# Learned estimates of DFT results (not simulated directly)

[ML-r²SCAN with HSE06 band edges] RuSb on c-BN(110) (remark: this method failed a lab check): electron Schottky barrier = 3.03 eV
[ML-r²SCAN with HSE06 band edges] RuO2/Ga2AsSb(001) interface (remark: this method failed a lab check): electron Schottky barrier = 0.30 eV
[ML-r²SCAN with HSE06 band edges] WB2/GaSb(100) interface (remark: this method failed a lab check): electron Schottky barrier = 0.30 eV
[ML-r²SCAN with HSE06 band edges] NbAu2/Si(111) interface (remark: this method failed a lab check): electron Schottky barrier = 0.55 eV
[ML-r²SCAN with HSE06 band edges] Cu2Sb/Ga2AsSb(001) interface (remark: this method failed a lab check): electron Schottky barrier = 0.16 eV
[ML-r²SCAN with HSE06 band edges] LaPd5/β-Ga2O3(-201) interface (remark: this method failed a lab check): electron Schottky barrier = 0.26 eV
[ML-r²SCAN with HSE06 band edges] YGa2 on InGaP2(110) (remark: this method failed a lab check): electron Schottky barrier = 0.71 eV
[ML-r²SCAN with HSE06 band edges] CrSi/Si(110) interface, with Pd segregated at the interface (remark: this method failed a lab check): electron Schottky barrier = 0.59 eV
[ML-r²SCAN with HSE06 band edges] ScNi2Ga/GaN(000-1) interface (remark: this method failed a lab check): electron Schottky barrier = 0.38 eV
[ML-r²SCAN with HSE06 band edges] NbIr on AlGaN2(10-10) (remark: this method failed a lab check): electron Schottky barrier = 1.79 eV
[ML-r²SCAN with HSE06 band edges] NiP on InAlP2(001) (remark: this method failed a lab check): electron Schottky barrier = 1.20 eV
[ML-r²SCAN with HSE06 band edges] HfW2/Si(110) interface (remark: this method failed a lab check): electron Schottky barrier = 0.35 eV
[ML-r²SCAN with HSE06 band edges] PdIn/O-terminated diamond(100) interface (remark: this method failed a lab check): electron Schottky barrier = 3.35 eV
[ML-r²SCAN with HSE06 band edges] PtGe2 on Ga2AsSb(001) (remark: this method failed a lab check): electron Schottky barrier = 0.25 eV
[ML-r²SCAN with HSE06 band edges] TiIr3/InGaP2(001) interface (remark: this method failed a lab check): electron Schottky barrier = 0.76 eV
[ML-r²SCAN with HSE06 band edges] Ta5As4/6H-SiC(0001) interface (remark: this method failed a lab check): electron Schottky barrier = 0.80 eV
[ML-r²SCAN with HSE06 band edges] PtIn2/GaSb(110) interface (remark: this method failed a lab check): electron Schottky barrier = 0.42 eV
[ML-r²SCAN with HSE06 band edges] VPt on ZnTe(001) (remark: this method failed a lab check): electron Schottky barrier = 1.45 eV
[ML-r²SCAN with HSE06 band edges] Pd3Pb/InAs(110) interface (remark: this method failed a lab check): electron Schottky barrier = -0.33 eV
[ML-r²SCAN with HSE06 band edges] VIr/AlGaN2(000-1) interface (remark: this method failed a lab check): electron Schottky barrier = 1.55 eV
[ML-r²SCAN with HSE06 band edges] PtSb/InAlAs2(110) interface (remark: this method failed a lab check): electron Schottky barrier = 0.66 eV
[ML-r²SCAN with HSE06 band edges] ZrPd3 on Ge(110) (remark: this method failed a lab check): electron Schottky barrier = 0.53 eV
[ML-r²SCAN with HSE06 band edges] HfRh/BAs(001) interface (remark: this method failed a lab check): electron Schottky barrier = 1.21 eV
[ML-r²SCAN with HSE06 band edges] Rh3Te2/c-BN(001) interface (remark: this method failed a lab check): electron Schottky barrier = 3.61 eV